# Surrogate-model predictions for materials that may not exist (not calculations)

According to ML-DFT (r2SCAN), a crystalline Ti3NbN4 gate on HfSiO4 (remark: a learned potential made the glass; this method failed a lab check) has an effective metal work function of 3.96 eV.